Rough figures, taken from calculations and perturbed at random

approximate DFT-HSE06 run on θ-aluminum(III) oxide, migration of the F_O–V_O pair, singly positive (remark: At the highest saddle the closed shell isn't the lowest electronic state) finished: [0 1 0] migration barrier = 3.86 eV
approximate DFT-r2SCAN run on hexagonal lanthanum sesquioxide, hafnium hopping between interstitial positions, net charge +4 finished: barrier to migration along the (0 0 1) plane = 1.48 eV
approximate DFT-HSE06 run on CdTe (F-43m), Br migration by the interstitial mechanism, zinc-blende, charge -1 finished: barrier to long-range migration in three dimensions = 0.89 eV
approximate DFT-r2SCAN run on SiC (F-43m), Pd migration by the interstitial mechanism, 3C, charge +1, unpaired electrons: 1 finished: barrier to long-range migration in three dimensions = 1.31 eV